Surrogate-model predictions

* P-4m2 AlGaAs2(100) [zincblende (110)] on P-4m2 Ga2AsP(100) [zincblende (110)]: surrogate r2SCAN+rVV10 work of interfacial separation 2.1 J m⁻²
* NbGe$_{2}$(10$\bar{1}$0) [P6$_{2}$22]/Li(100) [Im$\bar{3}$m] junction: surrogate r2SCAN+rVV10 work of interfacial separation 2.2 J m⁻²
* Co(0001) [P6$_{3}$/mmc]/Yb(111) [Fm$\bar{3}$m] junction: surrogate r2SCAN+rVV10 work of interfacial separation 2.8 J m⁻²
* Cu$_{6}$Sn$_{5}$(100) [C2/c]/Bi$_{2}$Ru$_{2}$O$_{7}$(110) [Fd$\bar{3}$m] junction: surrogate r2SCAN+rVV10 work of interfacial separation 1.7 J m⁻²
* SrGa$_{4}$(103) [I4/mmm]/FePt(001) [P4/mmm] junction: surrogate r2SCAN+rVV10 work of interfacial separation 3.5 J m⁻²
* Zr$_{2}$Si(211) [I4/mcm]/PbF$_{2}$(111) [Fm$\bar{3}$m] junction: surrogate r2SCAN+rVV10 (remark: this method failed a lab check: work of separation) work of interfacial separation 2 J m⁻²
* LuMg(111) [Pm$\bar{3}$m]/Li(110) [Im$\bar{3}$m] junction: surrogate r2SCAN+rVV10 work of interfacial separation 1.4 J m⁻²
* K(110) on N-ended TaN(10−12) (tungsten carbide structure): surrogate r2SCAN+rVV10 (remark: this method has passed no lab check, and failed one on pairs that react) work of separation (WoS) 1.3 J m⁻²
* TiRe(111) [Pm$\bar{3}$m]/TiRu(111) [Pm$\bar{3}$m] junction: surrogate r2SCAN+rVV10 work of interfacial separation 7.3 J m⁻²
* Fe(110) [Im$\bar{3}$m]/BaTiO$_{3}$(210) [P4mm] junction: surrogate r2SCAN+rVV10 (remark: this method failed a lab check: work of separation) work of interfacial separation 1.8 J m⁻²
* AgScO$_{2}$(0001) [R$\bar{3}$m]/BP(111)B [F$\bar{4}$3m] junction: surrogate r2SCAN+rVV10 work of interfacial separation 2.4 J m⁻²
* TiH$_{2}$(101) [I4/mmm]/LaMg$_{2}$(111) [Fd$\bar{3}$m] junction: surrogate r2SCAN+rVV10 work of interfacial separation 1.8 J m⁻²
* Ta(110) [Im$\bar{3}$m]/V$_{3}$B$_{2}$(201) [P4/mbm] junction: surrogate r2SCAN+rVV10 work of interfacial separation 5.5 J m⁻²
* Ta$_{2}$AlC(0001) [P6$_{3}$/mmc]/SrMg$_{2}$As$_{2}$(0001) [P$\bar{3}$m1] junction: surrogate r2SCAN+rVV10 (remark: this method failed a lab check: work of separation) work of interfacial separation 2.1 J m⁻²
* Ru(0001) [P6$_{3}$/mmc]/NiB(111) [Cmcm] junction: surrogate r2SCAN+rVV10 work of interfacial separation 4.5 J m⁻²
* Pnma CaTiO3(100) on Pm-3m CsAu(110): surrogate r2SCAN+rVV10 work of interfacial separation 0.6 J m⁻²
* Mn$_{5}$Ge$_{3}$(10$\bar{1}$0) [P6$_{3}$/mcm]/TiSi$_{2}$(010) [Cmcm] junction: surrogate r2SCAN+rVV10 work of interfacial separation 2.7 J m⁻²
* Re(0001)/Ti-terminated PbTiO$_{3}$(100): surrogate r2SCAN+rVV10 (remark: this method failed a lab check: a work of adhesion's change between two substrates) work of separation (WoS) 2 J m⁻²
* cubic Tl2PtCl6(110) grown on cubic BaSnO3(110): surrogate r2SCAN+rVV10 work of interfacial separation 0.4 J m⁻²
* P42/mnm CoGa3(100) on Fm-3m TiN(100): surrogate r2SCAN+rVV10 work of interfacial separation 1.6 J m⁻²
* Mg(10$\bar{1}$0) [P6$_{3}$/mmc]/PtAl(110) [P2$_{1}$3] junction: surrogate r2SCAN+rVV10 work of interfacial separation 2.6 J m⁻²
* Mg(10$\bar{1}$1) [P6$_{3}$/mmc]/V(110) [Im$\bar{3}$m] junction: surrogate r2SCAN+rVV10 work of interfacial separation 2.6 J m⁻²
* Na$_{3}$Sb(10$\bar{1}$0) [P6$_{3}$/mmc]/HfSe$_{3}$(001) [P2$_{1}$/m] junction: surrogate r2SCAN+rVV10 work of interfacial separation 0.5 J m⁻²
* Na$_{2}$S$_{5}$(110) [Pnma]/Ag$_{2}$SO$_{4}$(011) [Fddd] junction: surrogate r2SCAN+rVV10 work of interfacial separation 0.7 J m⁻²
* YMg(110) [Pm$\bar{3}$m]/Sn(100) [I4$_{1}$/amd] junction: surrogate r2SCAN+rVV10 work of interfacial separation 2.1 J m⁻²
* RuGe(100) [P2$_{1}$3]/CdZnTe$_{2}$(100) [P$\bar{4}$m2] [zincblende (110)] junction: surrogate r2SCAN+rVV10 work of interfacial separation 1 J m⁻²
* NbAu$_{2}$(10$\bar{1}$1) [P6/mmm]/Mg$_{2}$Sn(110) [Fm$\bar{3}$m] junction: surrogate r2SCAN+rVV10 (remark: this method failed a lab check: work of separation) work of interfacial separation 2.1 J m⁻²
* Zr$_{2}$Ni(110) [I4/mcm]/YCu$_{5}$(11$\bar{2}$1) [P6/mmm] junction: surrogate r2SCAN+rVV10 work of interfacial separation 3.2 J m⁻²
* ThSe$_{2}$(100) [Pnma]/KBr(100) [Fm$\bar{3}$m] junction: surrogate r2SCAN+rVV10 work of interfacial separation 0.2 J m⁻²
* V$_{5}$Si$_{3}$(101) [I4/mcm]/Sr$_{2}$Si(100) [Pnma] junction: surrogate r2SCAN+rVV10 (remark: this method failed a lab check: work of separation) work of interfacial separation 1.8 J m⁻²
* LaSe(100) [Fm$\bar{3}$m]/Hf$_{5}$Te$_{4}$(110) [I4/m] junction: surrogate r2SCAN+rVV10 work of interfacial separation 0.8 J m⁻²
* Tc(0001) [P6$_{3}$/mmc]/PdTe(10$\bar{1}$0) [P6$_{3}$/mmc] junction: surrogate r2SCAN+rVV10 work of interfacial separation 2.6 J m⁻²